{"compound": "LiSc(CO3)2", "space_group": "#15", "method": "ML-DFT (r2SCAN)", "hole mass [m_e]": 3.8}
{"compound": "MgNiBeSn", "space_group": "#216", "system": "migration of the tin interstitial, path: the easiest", "method": "ML-r²SCAN on a learned potential's paths", "migration barrier [eV]": 0.35}
{"compound": "beryllium telluride (110) with a PtCoO2 overlayer", "method": "ML-DFT (r2SCAN)", "interface energy [J/m²]": -2.69}
{"compound": "Mg3Be4Te7", "space_group": "#156", "method": "ML-r²SCANh", "static dielectric constant": 8.2}
{"compound": "amorphous Zn24.7Ta14.5O60.9", "method": "ML-r²SCAN+rVV10", "remark": "a learned potential made the glass", "density [g/cm³]": 6.89}
{"compound": "cubic tin telluride (110)/cubic aluminum arsenide (100) junction", "method": "ML-r²SCAN+rVV10 with HSE06 band edges", "valence offset (film less substrate) [eV]": 0.99}
{"compound": "strontium zirconate–silver tantalate heterointerface grown on KTaO3(001)", "method": "an ML model of a dielectric-dependent hybrid + SOC", "remark": "this method failed a lab check", "electron barrier from the first layer into the second [eV]": -1.64}
{"compound": "NaCa3Fe8O16", "space_group": "#1", "method": "ML-DFT (r2SCAN)", "predicted band gap [eV]": 0.00}